Values estimated by a neural network (not calculations):

Compound & Symmetry & Functional & Highest plasma frequency [eV] \\
\hline
orthorhombic Nb12ZnGa3 & Pmmm & ML-r²SCAN & 3.66 \\
trigonal ScGa2Ru3 & P-3m1 & ML-r²SCAN & 5.13 \\
orthorhombic SrIrZn2 & Cmcm & ML-r²SCAN & 4.72 \\
trigonal MnCoSi & P3m1 & ML-r²SCAN & 3.27 \\
Ba3Pr4Al3Si6 & P6422 & ML-r²SCAN & 2.01 \\
monoclinic TiCu2Se6 & C2/m & ML-r2SCAN+rVV10 & 3.64 \\
orthorhombic Lu5Cu2Te2 & Cmce & ML-r2SCAN+rVV10 & 1.97 \\
Hf2Zn2GaPd7 & P-1 & ML-r²SCAN & 4.29 \\
tetragonal Pt2Ga2Bi & I4/mmm & ML-r²SCAN & 6.88 \\
tetragonal W9As & P4/nmm & ML-r²SCAN & 4.91 \\
rhombohedral Sr3Nb7Al2 & R-3m & ML-r²SCAN & 3.28 \\
tetragonal Fr & I41/amd & ML-r²SCAN & 3.05 \\
rhombohedral CaLaZn2Ni2Ge2 & R3m & ML-r²SCAN & 4.40 \\
Ba2CaNi2As & P63/mmc & ML-r²SCAN & 2.70 \\
monoclinic Mg2V3Pd & P21/m & ML-r²SCAN & 3.03 \\
triclinic Ir4Pd7Pt & P-1 & ML-r²SCAN & 5.01 \\